Estimates for ideal, clean interfaces

Task: estimate the ML-r2SCAN+rVV10 result for a NdMg2(100)/MgCl2(0001) junction (remark: this method failed a lab check: work of separation).
Answer: ideal work of separation 0.3 J/m^2